According to ML-r²SCAN+U, MnCO4 in P21 has a bulk elastic modulus of 49.2 GPa.
According to ML-DFT-r2SCAN, KBH$_3$(110) surface in C2/m has an E$_{vac}$ − E$_{VBM}$ of 5.11 eV.
At the ML-r²SCAN+rVV10 with HSE06 band edges level, Fm-3m NbN(100) on Fm-3m BaTe(100) (remark: this method failed a lab check) shows an n-type SBH of 0.24 eV.
At the ML-r²SCAN+rVV10 with HSE06 band edges level, Au (111)/SiGe (110) (remark: this method failed a lab check) shows an n-type SBH of 0.82 eV.
At the ML-r²SCAN+rVV10 level, Ti(0001) on Ni2B(101) (CuAl2 structure) (remark: this method failed a lab check) shows an interfacial cleavage energy of 5.36 J/m2.
According to ML-r²SCAN+rVV10, the NiAl (110)/thortveitite-type Sc$_2$Si$_2$O$_7$ (111) interface (remark: this method failed a lab check) has an interfacial cleavage energy of 0.82 J/m2.
At the ML-r²SCAN+rVV10 level, melt-quenched amorphous (SnO$_2$)$_{0.56}$(HfO$_2$)$_{0.24}$(ZnO)$_{0.2}$ (remark: a learned potential made the glass) shows a dens. of 7.19 g/cm^3.
According to an ML model of the study of adsorption in HSE06 (starting from r²SCAN's structures), SrLa$_2$Al$_2$O$_7$(010) surface in Cmcm has an energy of adsorption of OH from the Heyd–Scuseria–Ernzerhof (HSE06) functional of 1.50 eV.
At the ML-DFT-r2SCAN level, the (110) surface of CaZrGeO5 in P-1 (from the bulk band edges) shows an E$_{vac}$ − E$_{VBM}$ of 7.47 eV.
At the ML-r²SCAN+rVV10 level, Li2TlInTe4 in I-4 shows an electron band mass of 0.36 m₀.
According to ML-r²SCAN+rVV10 with HSE06 band edges, 1L-SnS in contact with Cu (110) (remark: this method failed a lab check) has an n-type SBH of 0.72 eV.
At the ML-DFT-PBEsol level, Cs$_2$MnWN$_4$(110) surface in F-43m shows an E$_{surf}$ of 0.65 J/m2.
According to ML-HSE06 with spin–orbit coupling, the junction between ZnSe and In$_{0.25}$Al$_{0.75}$As$_{0.25}$Sb$_{0.75}$, (110) orientation, at the in-plane lattice constant of InAs (remark: this method failed a lab check) has a conduction-band offset (second layer minus the first layer) of 1.00 eV.
According to ML-DFT-r2SCAN, the (101) surface of Li4Ca7LaIr8 in Immm has an E$_{vac}$ − E$_F$ of 2.75 eV.
At the ML-r²SCAN with hybrid band edges level, a-Al$_{0.9}$Si$_{0.1}$O$_{1.55}$ on an InGaSb$_2$ substrate (remark: a learned potential made the glass; this method failed a lab check) shows a conduction band offset (insulator relative to the semiconductor) of 3.25 eV.
According to ML-DFT-r2SCAN, GaNbO$_3$ in Pca2$_1$ has an electron band mass of 1.12 m₀.